Surrogate-model predictions

I41md NbP(101) on R-3m KHoS2(0001) by estimated r2SCAN+rVV10 (remark: this method failed a lab check: work of separation) -> work of interfacial separation 0.36 J/m2
hexagonal MoTe2(0001) on LaOS(110) by estimated r2SCAN+rVV10 -> work of interfacial separation 0.41 J/m2
Ho2O2Se(01-11) on SrMg2N2(0001) by estimated r2SCAN+rVV10 -> work of interfacial separation 0.91 J/m2
PdSi(011) on bcc W(100) by estimated r2SCAN+rVV10 -> work of interfacial separation 4.27 J/m2
P-3m1 SiTe2(01-11) on F-43m NiMnSb(111) by estimated r2SCAN+rVV10 -> work of interfacial separation 1.94 J/m2
Ir(111) on LaAsTe(100) by estimated r2SCAN+rVV10 (remark: this method failed a lab check: work of separation) -> work of interfacial separation 2.11 J/m2
LaSF(001) on TiNiSn(100) by estimated r2SCAN+rVV10 -> work of interfacial separation 2.13 J/m2
V3B4(001) on Cu3NbS4(110) by estimated r2SCAN+rVV10 (remark: this method failed a lab check: work of separation) -> work of interfacial separation 1.81 J/m2
FeCo(110) on tetragonal MoO2(100) by estimated r2SCAN+rVV10 -> work of interfacial separation 2.08 J/m2
Pm-3m HoHg(110) on Cc Cu2SiS3(010) by estimated r2SCAN+rVV10 (remark: this method failed a lab check: work of separation) -> work of interfacial separation 2.01 J/m2
P6/mmm VB2(10-11) on Pmc21 ScAlN2(100) [wurtzite (11-20)] by estimated r2SCAN+rVV10 (remark: this method failed a lab check: work of separation) -> work of interfacial separation 1.82 J/m2
Sc2C(0001) on TlInS2(0001) by estimated r2SCAN+rVV10 (remark: this method failed a lab check: work of separation) -> work of interfacial separation 0.75 J/m2